EuZnFeO₄; ML-estimated elastic constant C33; 230 GPa